Estimates, from a fitted model

# ML-estimated refractive index; ML-estimated band gap [eV]
Fe2 Hg1 I4 (#121) 2.44, 2.52
C6 Cr1 K3 O6 1.65, 2.82
CsPdCl3 1.90, 2.19
K₀.₉Rb₀.₁Br 1.55, 7.04
In1 Mn1 O4 Sc1 2.01, 3.08
Au1 C2 K1 Ni2 2.68, 1.67
Cl6 Si1 Tl2 1.85, 4.52
Mn3Bi2O6 2.32, 2.11
Ge2 P2 S1 3.04, 1.64
Cl5 Co1 Rb3 1.56, 3.82
K₁.₉₄Fe₄O₇H₀.₀₆ (#162) 2.09, 1.82
Rb2Cu2S3O12 1.62, 2.85
ZrCl₀.₅Br₂.₆ (#193) 0.968, 1.10
Tl2Sr2S3O12 1.70, 5.34
Sr3Ga2(OH)12 1.63, 5.26
B3 F15 La1 Nd1 1.39, 10.00
Ag3 K1 N1 Te3 V1 3.06, 0.92
BaSe0.75S0.25 2.25, 3.38
Lu2 O7 Zr2 2.04, 4.74
Ba1 C2 Li2 O6 1.65, 6.33
Cl4 Li2 Mn1 1.66, 5.18
Zr₀.₉₇Sn₀.₀₃Br₃.₁ 1.18, 1.03
F3 La3 Se6 W1 2.85, 1.32
Cr₀.₁₈₈Fe₀.₇₅₂O 2.39, 1.75